Approximate values from a learned model for real and hypothetical materials (not simulated directly).

Task: estimate the ML-r²SCAN+U result for a Hg₃CuO₄(001) slab in P4̄.
Answer: E_surf 0.47 J/m^2

Task: estimate the ML-r2SCAN result for KV3O6(SeO3)2 in Cm.
Answer: elastic shear modulus 24.1 GPa

Q: What does ML-r2SCAN give for amorphous As49Y27Mg24 oxynitride with 20% N (remark: a learned potential made the glass)?
A: The predicted gap with tail states is 3.03 eV.

Q: What does ML-HSE06 give for the (11-1) surface of Co3(SbO4)2 in C2/m (from the bulk band edges)?
A: The VBM depth below vacuum is 6.93 eV.

Task: estimate the ML-r2SCAN result for the Mg–Cu exchange defect in CuZr₄Mg in P4/mmm (charge: 0).
Answer: total energy change on exchanging the positions of two nearby atoms 0.47 eV

Q: What does ML-HSE06 give for C₃H₃AgN₂O₃Se in P2₁/c?
A: The predicted energy gap is 3.84 eV.

Q: What does ML-r²SCAN+rVV10 give for a two-layer SnPd₂S₂ slab (remark: this method failed a lab check)?
A: The interlayer separation energy is 0.520 J/m^2.

Task: estimate the ML-r2SCAN result for C₁₂H₃₀IN₆NaO₆ in R3̄.
Answer: static k value 4.57

Task: estimate the ML-r2SCAN result for C₂CoGe in P2₁/m.
Answer: predicted energy gap 0.00 eV

Q: What does ML-r2SCAN give for IrCr₁₂Al₁₀Ti₇C₁₀ in R3̄m?
A: The intraband plasma frequency is 1.62 eV.

Task: estimate the ML-r²SCAN+rVV10 with HSE06 band edges result for a Mo₃Ga(111) contact to ZnSnP₂(110) (remark: this method failed a lab check).
Answer: electron injection barrier 0.91 eV

Q: What does ML-r²SCAN+rVV10 with HSE06 band edges give for a film of Ir(001) on AlN(101̄0)?
A: The electron injection barrier is 3.44 eV.

Q: What does ML-r2SCAN give for a Ga₃Pd₂Sr(010) slab in Imm2?
A: The r²SCAN adsorption energy of CH₃ is 0.48 eV.

Task: estimate the ML-r²SCAN with HSE06 band edges result for C_{N} in scandium nitride (ScN) in Fm3̄m (remark: further charges may be stable).
Answer: transition level ε(0/-) measured from the VBM 0.35 eV

Q: What does ML-r2SCAN give for a dilute Ga impurity in hafnium (Hf) in P6₃/mmc?
A: The E_sol relative to the pure solute element is -0.61 eV.

Q: What does ML-r²SCAN+rVV10 give for a film of Rh(001) on B-terminated VB₂(0001) (remark: this method failed a lab check)?
A: The work of separation (WoS) is 5.20 J/m^2.